According to ML-HSE06, scandium indium selenide (Sc₃InSe) [P2₁/m] has an estimated band gap Eg of 0.00 eV.

At the ML-HSE06 level, calcium yttrium oxide (Ca₃Y₄O₉) [R3] shows an estimated band gap Eg of 5.44 eV.

At the ML-HSE06 level, InNiTe₄Rh₄S₄ [Fd-3m] shows an estimated band gap Eg of 0.00 eV.

According to ML-HSE06, Li₂PbGeO₄ [Pmn2₁] has an estimated band gap Eg of 4.48 eV.

At the ML-HSE06 level, DyPtGa intermetallic [F-43m] (remark: 4f levels left out) shows an estimated band gap Eg of 0.00 eV.

According to ML-HSE06, Ca₃SnO₃Te [Pmn2₁] has an estimated band gap Eg of 1.55 eV.

According to ML-HSE06, SnBiAs₃PbO₁₁ [C2/m] has an estimated band gap Eg of 4.32 eV.

According to ML-HSE06, SrH3IO6 [R3] has an estimated band gap Eg of 4.69 eV.

At the ML-evGW0 level, Al₂SiSe [I-42d] shows an estimated band gap Eg of 2.15 eV.

According to ML-G0W0 with spin-orbit coupling, cesium lithium iron sulfide (CsLiFeS₂) [Cmme] has an estimated band gap Eg of 2.18 eV.

According to ML-HSE06, Ca₂Al₂V₃WO₁₃ [Pc] has an estimated band gap Eg of 1.56 eV.

At the ML-HSE06 level, copper manganese telluride (Cu₂MnTe₃) [Imm2] shows an estimated band gap Eg of 0.00 eV.